Surrogate-model predictions for possibly hypothetical materials:

Si2Te3O (Cm) by ML-r²SCAN and r²SCAN+rVV10 -> static dielectric constant ε0 7.7